Estimated by a model fitted to DFT

When Te_i diffusion in orthorhombic yttrium(III) fluoride (+6 charge state) is calculated with ML-HSE06 hybrid DFT, the migration barrier is 2.8 eV.

We ran ML-predicted r2SCAN meta-GGA on vacancy-assisted diffusion of substitutional Cr on C sites in 3C-carborundum (neutral) and found that its migration barrier is 5.46 eV.